Machine-learning estimates, not calculations

Task: estimate the estimated HSE06 result for a pair made of an interstitial vanadium atom and a C dopant on an O site in sapphire (Al₂O₃).
Answer: binding energy (positive if they attract) (Fermi level at the valence band's top) -4.95 eV

Task: estimate the ML-predicted HSE06 result for Hf on Ti's site next to Mn on Ti's site in anatase TiO2 (space group I41/amd).
Answer: binding energy (positive if they attract) (between neutral defects) 0.02 eV

Q: What does ML-estimated HSE06 give for Ga on Sn's site next to interstitial C in rutile SnO2 (space group P42/mnm)?
A: The binding energy (positive if they attract) (between neutral defects) is 3.34 eV.

Q: What does estimated HSE06 give for a pair made of an interstitial Mn atom and an interstitial H atom (Mnᵢ–Hᵢ) in Si-I?
A: The binding energy (positive if they attract) (Fermi level at the conduction band's bottom) is 1.72 eV.

Q: What does ML-estimated HSE06 give for a pair made of an interstitial vanadium atom and a Sn dopant on an Al site in zinc-blende AlAs?
A: The binding energy (positive if they attract) (Sn_Al(+1) + vanadium_i(+2) → Sn_Al–vanadium_i(+3)) is -0.71 eV.

Task: estimate the surrogate HSE06 result for As on O's site next to interstitial Co in monoclinic HfO2 (space group P21/c).
Answer: binding energy (positive if they attract) (Fermi level at mid-gap) 1.15 eV

Q: What does estimated HSE06 give for Cl on C's site next to N on C's site in 4H-SiC (space group P63mc)?
A: The binding energy (positive if they attract) (Cl_C(-1) + N_C(+1) + e⁻ → Cl_C–N_C(-1)) is 0.82 eV.

Q: What does ML-predicted HSE06 give for As on B's site next to Ni on B's site in h-BN (space group P63/mmc)?
A: The binding energy (positive if they attract) (between neutral defects) is 2.27 eV.